These calculated values have been blurred a little, so none is exact

4H-SiC, F_i–Ge_Si center / approximate hybrid DFT (HSE06) / binding energy E_b (energy released on pairing) for Ge_Si[0] + F_i[-] -> (Ge_Si–F_i)[-] 0.21 eV
GaN, Sc_Ga–Ca_Ga center / approximate hybrid DFT (HSE06) / binding energy E_b (energy released on pairing) for Ca_Ga[-] + Sc_Ga[0] -> (Ca_Ga–Sc_Ga)[-] 0.27 eV
InP, V_P–Zn_In center / approximate hybrid DFT (HSE06) / binding energy E_b (energy released on pairing) for n-type limit, E_F = E_c 0.18 eV
Si, Si_i–Bi_Si center / approximate hybrid DFT (HSE06) / binding energy E_b (energy released on pairing) for Bi_Si[0] + Si_i[-] -> (Bi_Si–Si_i)[-] 0.49 eV